Approximate values from a learned model for known or invented materials (not first-principles results).

formula; space group; functional; hole mass [m_e]
KEuTiCrO7; P-1; ML-DFT (r2SCAN); 11.1